Surrogate-model predictions

corundum (Al2O3), O vacancy paired with a Cu interstitial by estimated HSE06 → energy released by the reaction v_O(+2) + Cu_i(+2) → v_O–Cu_i(+4) -1.04 eV
monoclinic HfO2 (P21/c), Na on the Hf sublattice paired with the Co interstitial at nearest-neighbour distance by surrogate HSE06 → binding energy at E_F = the conduction band's bottom 0.15 eV